Estimates, from a fitted model

Columns: ML-estimated formation enthalpy [eV/at.]; ML-estimated characteristic Debye temperature [kelvin]; ML-estimated coefficient of thermal conductivity [W/(m K)]; ML-estimated bulk modulus B [GPa]
GdCo0.96Ni0.04O2.968 -2.59 454 5.0 179
Ca3FO13Sb7 -2.04 265 1.65 40.7
TiZr3 -0.05 276 17.1 90
I4/mmm NBr 0.23 117 2.08 7.7
C8Na 0.04 604 92 99
Be2Ge -0.09 707 41.6 101
cobaltic sulfide -0.53 454 7.7 104
NbI0.87Cu1.13 -0.29 195 8.6 46.2
Ho5Mg3 -0.11 205 10.8 43.3
CsAlI3Cl -1.43 102 0.401 8.7
CdSe0.8O0.2 -0.79 181 2.75 58
I4/mcm C3Na 0.17 413 10.0 36.6
O4TaTm -3.57 403 2.88 169
PPt3 -0.37 204 11.3 227
Ca3Al5 -0.33 441 33.2 55
SbF5 -2.26 234 2.57 14.2
BiF11Pt2 -1.66 191 1.02 29.3
Mg3Os2 -0.04 307 9.7 127
In2Mo5O13 -1.99 485 5.1 179
As0.5Ba0.5Se1.043 -1.22 196 0.88 31.1
europium oxide fluoride -3.81 358 4.62 132
Br2H8MnSe4 -0.35 157 1.12 13.3
CaWO3 -2.63 470 4.85 179
Na3O3Pr -2.35 419 2.65 68